These calculated values have been blurred a little, so none is exact

When migration of the Ge_Si–V_Si pair in SiC (space group P6_3mc, hexagonal) (4H, q = -2, unpaired electrons: 2) is calculated with approximate DFT-r2SCAN, the migration barrier (within the (0 0 1) plane) is 2.92 eV.